Estimates for ideal, clean interfaces

{"compound": "Fm-3m NaH(100) covered by P4₁32 Ta₃Al₂C(100)", "method": "estimated r2SCAN+rVV10", "remark": "this method failed a lab check: work of separation", "work of separation W_sep [J m⁻²]": 1.3}
{"compound": "Fm-3m VH₂(111) covered by Im-3m Li(111)", "method": "estimated r2SCAN+rVV10", "work of separation W_sep [J m⁻²]": 1.5}